The following values are all machine-learning estimates of the named functional's results, rather than calculations or measurements. Some random noise has been added.

According to ML-estimated HSE06, the pair binding energy (energy of the isolated neutral defects minus that of the neutral pair) for the first-neighbour pair formed by C occupying one O site and the Cu interstitial in Y2O3 equals 4.39 eV.
Within ML-estimated r2SCAN, the minimum segregation energy (interface minus semiconductor interior, at the most favourable site) for interstitial O at the boundary between SiGe(110) and a film of Pd (remark: an idealized interface) comes to -0.7 eV.
For reference, the ML-estimated HSE06 pair binding energy (energy of the isolated neutral defects minus that of the neutral pair) for cubic BN with an interstitial Sc atom sitting right next to the Sb_N substitutional defect is 1.6 eV.
Checked the ML-estimated r2SCAN segregation energy (dopant energy at the best interface site minus that inside the semiconductor) for the Ta_i defect at the interface of SiGe(110) with an overlayer of Ta (remark: an idealized interface) and got -3.03 eV.
In the case of Ni(111)/bixbyite-type Y2O3(110) with 6.3 atoms/nm² of S between film and substrate (remark: not checked against measurements), the impurity-modified work of separation from ML-estimated r2SCAN is 0.7 J/m2.
For the work of adhesion (energy per area to part the interface into relaxed surfaces, leaving the impurity where the energy is lower) for AgMg(110) deposited over 1.00 ML of B on Mg-ended aluminium diboride-type MgB2(0001) (remark: this method has passed no lab check, and failed one on pairs that react), the ML-estimated r2SCAN+rVV10 value is 1.71 J/m².
The ML-estimated HSE06 binding energy (neutral pair relative to its separate neutral parts, positive if bound) for the Ga monovacancy paired with the Pt-on-In substitution at nearest-neighbour distance in InGaAs2 (P-4m2) is -0.11 eV.
Question: For Sn(100) bonded to Co2Si-type Ni2Si(210) with Ti impurities at 1.0e15 cm⁻² in between (remark: not checked against measurements), what is the work of separation after relaxation in ML-estimated r2SCAN? Answer: about 2.80 J/m².
For a system consisting of one Nb atom in place of a host Si atom as a nearest neighbour of a single Pt interstitial in SiGe, the ML-estimated HSE06 complex binding energy (sum of the two neutral formation energies minus that of the neutral pair) is 2.2 eV.
